Crystal, Symmetry, Case, Functional, Remark, Trap level Et − Ev (+/0) [eV]
monoclinic ordered GaAs₀.₈₇₅Sb₀.₁₂₅, Pm, sulfur on the antimony site, ML-DD-RSH-CAM, further charges may be stable, 0.95
RaF2, Fm-3m, interstitial Ra, ML-r2SCAN with HSE06 band edges, further charges may be stable, 7.45